Machine-learning estimates, not calculations

According to ML-estimated r2SCAN+rVV10, a BaSnF₆(10-10) (R-3)/Er₂O₂Se(01-11) (P-3m1) junction has a work of separation of 0.61 J/m2.

According to ML-estimated r2SCAN+rVV10, a Ti₂InN(0001) (P6₃/mmc)/Ta(110) (Im-3m) junction has a work of separation of 5.05 J/m2.

At the ML-estimated r2SCAN+rVV10 level, Im-3m Nb(100) on P4/nmm PrOCl(001) (remark: this method failed a lab check: work of separation) shows a work of separation of 0.78 J/m2.

According to ML-estimated r2SCAN+rVV10, P63/mmc Zn(0001) on F-43m ZnSe(111)A (remark: this method failed a lab check: work of separation) has a work of separation of 0.58 J/m2.

According to ML-estimated r2SCAN+rVV10, a ZrPtGe(100) (Pnma)/ZrW₂(100) (Fd-3m) junction has a work of separation of 4.2 J/m2.

According to ML-estimated r2SCAN+rVV10, a CdZnTe₂(100) (P-4m2) [zincblende (110)]/YScO₃(100) (Pnma) junction has a work of separation of 0.53 J/m2.

At the ML-estimated r2SCAN+rVV10 level, a Ti₅Si₃(0001) (P6₃/mcm)/NbTe₂(20-1) (C2/m) junction shows a work of separation of 2.04 J/m2.

At the ML-estimated r2SCAN+rVV10 level, a BaNb₄O₆(100) (P4/mmm)/BaTiO₃(100) (Amm2) junction (remark: this method failed a lab check: work of separation) shows a work of separation of 3.66 J/m2.